A machine-learned model estimated all of the following values to approximate the stated functional; they are not calculations or measurements. Some random noise has been added.

We consider a vacant site bordered by one In and two P in substitutional positions in Si, for which the ML-HSE06 total binding energy (energy released on assembling the neutral cluster from isolated neutral defects) is 5.8 eV.
Result for Pd at a site normally held by Ge paired with Zr at a site normally held by Ge at nearest-neighbour distance in SiGe, ordered as zinc blende (the real alloy is random), ML-HSE06 level, binding energy (neutral pair relative to its separate neutral parts, positive if bound): 1.0 eV.
Note that the ML-HSE06 pair stabilization energy (energy saved by combining two neutral defects into a neutral complex) for a substitutional Sn atom immediately neighbouring the S_Si substitutional defect in Si is 1.00 eV.
With exchange and correlation described by ML-HSE06, the stepwise interstitial binding energy for a vacant site bordered by four C in substitutional positions in Si (Fd-3m) with an interstitial Cl atom attached (remark: all defects neutral) is 3.9 eV.
If ML-HSE06 is used for the F_i defect trapped by the Sn2V cluster in silicon, the resulting interstitial detachment energy (cost of moving the added interstitial far from the cluster, all species neutral) is about 2.5 eV.
System: a single C interstitial and interstitial N in adjacent positions in the Si (Fd-3m) lattice; functional: ML-HSE06; binding energy (neutral pair relative to its separate neutral parts, positive if bound): 2.4 eV.
Question: For the 1NN complex of a single Br atom replacing Si with Be on the Ge sublattice in SiGe, what is the pairing energy (isolated neutral defects minus neutral pair, positive if bound) in ML-HSE06? Answer: 2.4 eV.
Based on ML-HSE06, the pair binding energy (energy of the isolated neutral defects minus that of the neutral pair) for interstitial Hf with substitutional Ag on the Ge site as its nearest neighbour in SiGe, ordered as zinc blende (the real alloy is random) is estimated at 2.28 eV.
Turning to one Ni atom in place of a host Si atom paired with the Sc interstitial at nearest-neighbour distance in SiGe, ordered as zinc blende (the real alloy is random), the ML-HSE06 binding energy (energy released when two neutral defects form a neutral pair) amounts to about 2.03 eV.
With ML-HSE06, the binding energy of the added interstitial for the Hf interstitial bound to a monovacancy with one As substituted in its first shell in germanium (remark: all defects neutral) is about 3.25 eV.
For the complex binding energy (sum of the two neutral formation energies minus that of the neutral pair) for the first-neighbour pair formed by the Hf interstitial and the Si vacancy in SiGe, ordered as zinc blende (the real alloy is random), the ML-HSE06 value is 3.08 eV.
At the ML-HSE06 level, the pair stabilization energy (energy saved by combining two neutral defects into a neutral complex) for the nearest-neighbour configuration of Mn on the Si sublattice and one S atom in place of a host Si atom in Si is 2.5 eV.
Note on substitutional Co on the Si site directly beside one Mn atom in place of a host Si atom in Si (Fd-3m): pairing energy (isolated neutral defects minus neutral pair, positive if bound) with ML-HSE06 is 1.0 eV.
For the pair binding energy (energy of the isolated neutral defects minus that of the neutral pair) of Mo substituting for Ge in the first coordination shell of one N atom in an interstitial position in Ge, ML-HSE06 yields 2.6 eV.
The ML-HSE06 functional places the capture energy (drop in energy on adding one neutral interstitial to the neutral cluster) for germanium containing an extra Ag atom between lattice sites attached to a vacancy with two Si on neighbouring lattice sites at 3.84 eV.
The ML-HSE06 association energy (energy released on pairing, with all species neutral) for a defect pair in Ge (Fd-3m) with In on a host lattice site next to interstitial Ru is 1.1 eV.
